Machine-learning estimates, not calculations

At the estimated r2SCAN+rVV10 level, orthorhombic YSi (010)/cubic Al (100) shows a work of separation of 1.82 J/m². At the estimated r2SCAN+rVV10 level, orthorhombic TiB (210)/cubic Nb (110) shows a work of separation of 4.42 J/m². According to estimated r2SCAN+rVV10, cubic HoTl (110)/tetragonal AgInTe2 (110) (remark: this method failed a lab check: work of separation) has a work of separation of 1.36 J/m². At the estimated r2SCAN+rVV10 level, P4/mmm TiAl(001) on P42/mnm IrO2(101) shows a work of separation of 7.08 J/m². According to estimated r2SCAN+rVV10, orthorhombic Co2Si (100)/hexagonal V2GaC (0001) has a work of separation of 5.3 J/m². At the estimated r2SCAN+rVV10 level, Fm-3m K2O(110) on F-43m CdTe(100) shows a work of separation of 0.81 J/m². At the estimated r2SCAN+rVV10 level, cubic Ni (111)/orthorhombic YSi (001) shows a work of separation of 3.12 J/m². At the estimated r2SCAN+rVV10 level, cubic V3Si (110)/cubic LuRh2 (111) shows a work of separation of 5.09 J/m². At the estimated r2SCAN+rVV10 level, tetragonal Ta2Si (211)/hexagonal Co (10-11) shows a work of separation of 4.64 J/m². According to estimated r2SCAN+rVV10, cubic BP (110)/cubic Mg2Si (110) has a work of separation of 1.62 J/m². At the estimated r2SCAN+rVV10 level, cubic FeCo (110)/hexagonal ZrNi3 (10-10) shows a work of separation of 4.3 J/m². At the estimated r2SCAN+rVV10 level, orthorhombic Pd3B (001)/orthorhombic Si2N2O (110) (remark: this method failed a lab check: work of separation) shows a work of separation of 1.91 J/m². According to estimated r2SCAN+rVV10, cubic Cu (100)/rhombohedral KLaTe2 (10-14) (remark: this method failed a lab check: work of separation) has a work of separation of 1.01 J/m². According to estimated r2SCAN+rVV10, cubic TiW (100) [bcc (100)]/cubic Rb2TeCl6 (100) (remark: this method failed a lab check: work of separation) has a work of separation of 0.58 J/m². According to estimated r2SCAN+rVV10, tetragonal Sn (100)/monoclinic HgCdO2 (100) (remark: this method failed a lab check: work of separation) has a work of separation of 0.89 J/m². At the estimated r2SCAN+rVV10 level, Zr(0001) on Mg-ended MgB2(0001) (aluminium diboride structure) (remark: this method has passed no lab check, and failed one on pairs that react) shows a work of separation of 2.61 J/m².